These calculated values have been blurred a little, so none is exact.

Using approximate r2SCAN+rVV10, we find that the work of separation for R3̄m YOF(0001) on top of Pnma Ca₂Ge(100) is about 0.34 J/m².
In approximate DFT (r2SCAN), the vacancy formation energy associated with vacancy-mediated vanadium diffusion on the Cu sublattice in fcc copper is about 0.91 eV.
Applied to a Σ3(111) grain boundary in Cu with O in hole 1 and its roomy atom taken out and S for its tight atom, in a 4-fold cell, approximate r2SCAN (Ansatz, on a learned potential's structure, mesh ang: 32) gives the segregation energy per defect as -0.7 eV.
The segregation energy (from the interior of Si0.75Ge0.25) that approximate DFT (r2SCAN) assigns to Cu in an interfacial interstitial site of the Si₀.₇₅Ge₀.₂₅/Si(110) heterostructure (0.6 × 10¹⁴ atoms per square centimeter) (remark: the alloy is an ordered stand-in) is -0.08 eV.
For Cr diffusing interstitially in wurtzite aluminum nitride (q = +3, unpaired electrons: 3), approximate DFT (r2SCAN) gives the migration barrier (within the (0 0 1) plane) as 2.3 eV.
In approximate HSE06 + spin-orbit coupling, the shift of the electron barrier associated with As_Si at the a-Mo₀.₃₃Si₀.₆₇/Si contact (plane 2, site 2, 4 Si neighbours, sample 1) is about -0.2 eV.
For the electron barrier from the lower sheet into the upper for monolayer Mg(OH)₂ stacked on monolayer SnSe₂ (remark: unreliable, as it has next to no gap), the approximate r2SCAN+rVV10 with HSE06 band edges value is about 3.3 eV.
The approximate HSE06 (Ansatz, unrelaxed) data give the shift of the electron barrier for B_Si at the a-Ni₀.₅₀Si₀.₅₀/Si contact (plane 3, site 1, 4 Si neighbours, sample 1) as about 0.5 eV.
Property: upper bound on the migration barrier (in all three dimensions); system: K diffusing interstitially in orthorhombic yttrium fluoride (q = +1); approximate DFT (r2SCAN) value: 1.7 eV.
Modelling interfacial Be occupying Ga or In lattice sites in the In₀.₅Ga₀.₅As/InP(001) heterostructure (0.72 × 10¹⁴ atoms per square centimeter) with approximate DFT (r2SCAN), one finds that the segregation energy (from the interior of In0.5Ga0.5As) is about -0.04 eV.
According to approximate dielectric-dependent hybrid + spin-orbit coupling, the hole barrier from the first layer into the second for the interface of Ca₀.₅Pb₀.₅Hf₀.₂₅Ti₀.₇₅O₃ with YScO₃, (001) orientation, at the in-plane lattice constant of SrTiO₃ equals about 1.4 eV.
The approximate hybrid DFT (HSE06) result for the binding energy (positive if they attract) (La_Zr(0) + N_O(+5) → La_Zr–N_O(+5)) of La on Zr's site next to N on O's site in ZrSiO4 (I41/amd) (remark: La_Zr–N_O(+5) may not be converged; the host may rearrange around La_Zr–N_O(+5); N_O(+5) can rearrange into a lower defect; N_O(+5) may not be converged; the host may rearrange around N_O(+5)) is about 0.88 eV.
The approximate DFT (r2SCAN) number for the upper bound on the migration barrier (in all three dimensions) of Ca migration by the interstitial mechanism in Ga2O3 (C2/m, β-phase, charge +2) is about 2.1 eV.
For Bi in place of As at the interface of Al0.25Ga0.75As on GaAs(001) (0.78×10¹⁴ per cm²), the segregation energy (from the interior of GaAs) at the approximate DFT (r2SCAN) level of theory is -0.03 eV.
Checked the approximate hybrid DFT (HSE06) binding energy (positive if they attract) (Cl_O(+1) + Li_Ga(-2) → Cl_O–Li_Ga(-1)) for a Li atom occupying a Ga lattice site adjacent to a Cl atom occupying an O lattice site in β-gallium oxide (C2/m) and got 1.71 eV.
For R3̄m LiPb(011̄2)/Pmn2₁ AgCd₂GaS₄(100) (remark: this method failed a lab check: a barrier's change between two metals on one substrate), the electron barrier at the approximate r2SCAN+rVV10 with HSE06 band edges level of theory is about -0.13 eV.
Checked the approximate DFT (r2SCAN) segregation energy per defect for a (10-14) grain boundary in Ru with O in hole 1 and C for its roomy atom and S for its tight atom and got -1.4 eV.
With the approximate DFT (r2SCAN) functional, the top of the highest hop in which the guest moves for vacancy-mediated Cl diffusion on the O sublattice in zircon-type ZrSiO₄ (q = +3) works out to 3.56 eV.
